Estimated by a model fitted to DFT

- film of orthorhombic Si2N2O (110) on rhombohedral MgPdF6 (01-12): ML-predicted r2SCAN+rVV10 work of separation per unit area 1.5 J/m2